Machine-learning estimates for known or invented materials (not first-principles results).

[ML-r2SCAN+rVV10] amorphous Sn31Ge26Te43 (remark: a learned potential made the glass): per-atom formation energy = 0.00 eV atom⁻¹
[ML-r2SCAN] Co90Al10 amorphous alloy (remark: a learned potential made the glass): per-atom formation energy = 0.02 eV atom⁻¹
[ML-r2SCAN] Co78B17Zr5 amorphous alloy (remark: a learned potential made the glass): per-atom formation energy = 0.00 eV atom⁻¹
[ML-r2SCAN+rVV10] a-As31Te69 (remark: a learned potential made the glass): per-atom formation energy = 0.13 eV atom⁻¹
[ML-r2SCAN] amorphous Y75Ni15Mo10 (remark: a learned potential made the glass): per-atom formation energy = 0.07 eV atom⁻¹
[ML-r2SCAN+rVV10] a-W46As7Te47 (remark: a learned potential made the glass): per-atom formation energy = 0.11 eV atom⁻¹
[ML-r2SCAN+rVV10] amorphous 36.1In2O3-63.9ZnO (mol%) (remark: a learned potential made the glass): per-atom formation energy = -1.67 eV atom⁻¹
[ML-r2SCAN+rVV10] a-In15Sb14Te71 (remark: a learned potential made the glass): per-atom formation energy = -0.09 eV atom⁻¹
[ML-r2SCAN+rVV10] amorphous 97.4GeO2-2.6Al2O3 (mol%) (remark: a learned potential made the glass): per-atom formation energy = -1.76 eV atom⁻¹
[ML-r2SCAN+rVV10] amorphous 79.5WO3-20.5Li2O (mol%) (remark: a learned potential made the glass): per-atom formation energy = -2.32 eV atom⁻¹
[ML-r2SCAN+rVV10] amorphous Sb13Te46S16Se25 (remark: a learned potential made the glass): per-atom formation energy = 0.03 eV atom⁻¹
[ML-r2SCAN+rVV10] amorphous 88.3SiO2-10.2TeO2-1.5Al2O3 (mol%) (remark: a learned potential made the glass): per-atom formation energy = -2.80 eV atom⁻¹
[ML-r2SCAN] Ni57Y37Ir6 amorphous alloy (remark: a learned potential made the glass): per-atom formation energy = -0.29 eV atom⁻¹
[ML-r2SCAN+rVV10] amorphous Zr45Bi30P25 oxide (remark: a learned potential made the glass): per-atom formation energy = -2.74 eV atom⁻¹
[ML-r2SCAN+rVV10] amorphous 39.5SnO2-37TiO2-12.3In2O3-11.1Lu2O3 (mol%) (remark: a learned potential made the glass): per-atom formation energy = -2.63 eV atom⁻¹
[ML-r2SCAN+rVV10] amorphous N54B46 at 1.680 g/cm³ (remark: a learned potential made the glass): per-atom formation energy = -0.88 eV atom⁻¹
[ML-r2SCAN+rVV10] amorphous 81ZnO-19WO3 (mol%) (remark: a learned potential made the glass): per-atom formation energy = -1.78 eV atom⁻¹
[ML-r2SCAN+rVV10] amorphous 71Al2O3-29Ga2O3 (mol%) (remark: a learned potential made the glass): per-atom formation energy = -2.85 eV atom⁻¹
[ML-r2SCAN+rVV10] amorphous 81.1SiO2-8.9B2O3-7.8HfO2-2.2La2O3 (mol%) (remark: a learned potential made the glass): per-atom formation energy = -2.99 eV atom⁻¹
[ML-r2SCAN+rVV10] a-Zr31Te69 (remark: a learned potential made the glass): per-atom formation energy = -0.58 eV atom⁻¹
[ML-r2SCAN+rVV10] a-Sb32Ge45S23 (remark: a learned potential made the glass): per-atom formation energy = 0.02 eV atom⁻¹
[ML-r2SCAN+rVV10] amorphous Al66Mg29Y5 oxide (remark: a learned potential made the glass): per-atom formation energy = -3.19 eV atom⁻¹
[ML-r2SCAN] Ta78Si22 amorphous alloy (remark: a learned potential made the glass): per-atom formation energy = -0.15 eV atom⁻¹
[ML-r2SCAN+rVV10] amorphous Si68Sc32 oxynitride with 30% N (remark: a learned potential made the glass): per-atom formation energy = -2.59 eV atom⁻¹